Estimates for ideal, clean interfaces

- film of FeB-type ZrGe(110) on tetragonal BaSrTi2O6(100) [perovskite (110)]: ML-predicted r2SCAN+rVV10 (remark: this method failed a lab check: work of separation) separation work 1.99 J/m²
- film of hexagonal Cd(0001) on cubic CdTe(111)B: ML-predicted r2SCAN+rVV10 (remark: this method failed a lab check: work of separation) separation work 0.65 J/m²
- film of hexagonal Ti2AlC(0001) on cubic SrTl(100): ML-predicted r2SCAN+rVV10 separation work 2.62 J/m²
- film of tetragonal Bi2O2Se(112) on wurtz-stannite AgCd2GaS4(110): ML-predicted r2SCAN+rVV10 separation work 0.53 J/m²
- film of hexagonal Ru(10-11) on α-Th(110): ML-predicted r2SCAN+rVV10 separation work 3.97 J/m²
- Cmcm VB(001) on R-3m TlBiS2(0001): ML-predicted r2SCAN+rVV10 (remark: this method failed a lab check: work of separation) separation work 0.75 J/m²
- film of tetragonal MnIr(112) on body-centered cubic K(110): ML-predicted r2SCAN+rVV10 separation work 1.41 J/m²
- film of D03-ordered Fe3Al(100) on cubic ScSe(100): ML-predicted r2SCAN+rVV10 separation work 1.84 J/m²
- film of monoclinic Ni3Sn4(100) on tetragonal TaRu(101): ML-predicted r2SCAN+rVV10 separation work 3.34 J/m²
- La-terminated La2SiO5(010) with a Mg(0001) overlayer: ML-predicted r2SCAN+rVV10 (remark: this method failed a lab check: a work of adhesion's change between two substrates) ideal work of separation (W_sep) 0.85 J/m²
- film of cubic MgAu(110) on orthorhombic PdGe(101): ML-predicted r2SCAN+rVV10 separation work 2.05 J/m²
- film of orthorhombic PtGe2(110) on tetragonal CuAu(001): ML-predicted r2SCAN+rVV10 separation work 2.85 J/m²
- film of tetragonal GeO2(100) on trigonal BaMg2P2(10-11): ML-predicted r2SCAN+rVV10 separation work 0.77 J/m²
- film of rhombohedral Bi(01-12) on trigonal ZrS2(0001): ML-predicted r2SCAN+rVV10 (remark: this method failed a lab check: work of separation) separation work 0.33 J/m²
- film of tetragonal BaNb7O9(001) on orthorhombic Nb2C(201): ML-predicted r2SCAN+rVV10 separation work 2.71 J/m²
- P4/mmm CoPt(100) on Fm-3m CdF2(110): ML-predicted r2SCAN+rVV10 (remark: this method failed a lab check: work of separation) separation work 1.74 J/m²
- RuB2(110) with a Nb(110) overlayer: ML-predicted r2SCAN+rVV10 (remark: this method has passed no lab check, and failed one on pairs that react) ideal work of separation (W_sep) 4.98 J/m²
- film of α-Ti3SiC2(0001) on 6H SiC(0001)A: ML-predicted r2SCAN+rVV10 (remark: this method failed a lab check: work of separation) separation work 5.2 J/m²
- film of cubic CaF2(111) on monoclinic GdNbO4(110): ML-predicted r2SCAN+rVV10 separation work 0.85 J/m²
- film of tetragonal Ta2Si(101) on tetragonal Ir3Si(101): ML-predicted r2SCAN+rVV10 separation work 5.23 J/m²
- film of tetragonal Ta2Ni(110) on D019 Ti3Al(0001): ML-predicted r2SCAN+rVV10 separation work 5 J/m²
- film of L12 TmIn3(100) on cubic Mg2Sn(110): ML-predicted r2SCAN+rVV10 (remark: this method failed a lab check: work of separation) separation work 1.37 J/m²
- film of fcc Cu(111) on antifluorite Ir2P(111): ML-predicted r2SCAN+rVV10 separation work 3.23 J/m²
- Pm-3m TbHg(111) on P63/mmc Ta2AlC(0001): ML-predicted r2SCAN+rVV10 separation work 3.27 J/m²
- Cmcm HfSi2(010) on Fm-3m SrF2(111): ML-predicted r2SCAN+rVV10 (remark: this method failed a lab check: work of separation) separation work 0.84 J/m²
- film of InSe(0001) (P-6m2) on hexagonal InN(0001)A: ML-predicted r2SCAN+rVV10 separation work 0.69 J/m²
- film of antiperovskite Ti3AlC(110) on cubic NiAl(110): ML-predicted r2SCAN+rVV10 separation work 3.98 J/m²
- P63/mmc Cd(0001) on Cmcm ZrTe5(010): ML-predicted r2SCAN+rVV10 separation work 0.37 J/m²
- P-6m2 WC(11-20) on I-42d AgAlS2(103): ML-predicted r2SCAN+rVV10 (remark: this method failed a lab check: work of separation) separation work 2.48 J/m²
- film of oP10-CrB4(001) on hexagonal Ru(10-11): ML-predicted r2SCAN+rVV10 separation work 5.15 J/m²
- film of orthorhombic CuTe(001) on L12 ScRh3(110): ML-predicted r2SCAN+rVV10 separation work 2.13 J/m²
- film of monoclinic HfSe3(001) on rhombohedral RbLuSe2(0001): ML-predicted r2SCAN+rVV10 separation work 0.33 J/m²